Estimates, from a fitted model

SiIrSb has an ML-estimated Debye temperature of 280 K.